Surrogate-model predictions

Calculations on Te_int^0 in La2O3 in P-3m1 (hexagonal) with estimated r2SCAN yield an energy barrier for diffusion (excluding formation) of 0.71 eV.